Properties predicted by machine learning for real and hypothetical materials (not simulated directly).

[ML-HSE06] CN2Zn (R-3m): high-frequency dielectric constant = 4.31
[ML-HSE06] SrAg2TiTe3S (P-1): high-frequency dielectric constant = 8.4
[ML-HSE06] Ba2F6Mg (I4/mmm): high-frequency dielectric constant = 2.35
[ML-HSE06] Ge2O7Sc2 (C2/m): high-frequency dielectric constant = 3.35
[ML-r²SCAN] Be2LiSbSe4 (I-4): ε_elec from r2SCAN = 7.82
[ML-r²SCAN] willemite (O4SiZn2): high-frequency dielectric constant = 2.99
[ML-r2SCAN+U and PBEsol+U] CoTi3O6 (Cmmm): high-frequency dielectric constant = 8.6
[ML-HSE06, on the structure from r2SCAN0] Co2O5Sr2 (Cm): ion-clamped dielectric constant from the HSE06 hybrid functional = 4.63
[ML-HSE06] O7P2V (Pbca): high-frequency dielectric constant = 3.10
[ML-r2SCAN+U and HSE06] BaFeLaMnO6 (R3): high-frequency dielectric constant = 6.23
[ML-HSE06] Na4H4ClF7 (P21): high-frequency dielectric constant = 1.86
[ML-HSE06+D3] ordered HfSn0.25Ge0.75Se3 (P-3m1): high-frequency dielectric constant = 10.3
[ML-HSE06] CaGe3O9Sn (P-6c2): high-frequency dielectric constant = 2.93
[ML-HSE06] ordered GaSe0.25S0.75 (R3m): high-frequency dielectric constant = 6.06
[ML-r²SCAN] AgAl3As2Te2 (P-4m2): ε_elec from r2SCAN = 7.97
[ML-r²SCAN] ordered FeAs0.5P1.5 (Pm): ε_elec from r2SCAN = 19.2